Machine-learning estimates, not calculations

{"formula": "InGaZnO4", "sg": "P2/m", "case": "Be on Zn's site next to P on O's site, an ordered alloy", "xc": "ML-DFT-HSE06", "E_bind for (Be_{Zn}-P_{O})⁻ formed from Be_{Zn}⁰ + P_{O}⁻ (energy released on pairing) [eV]": 0.31}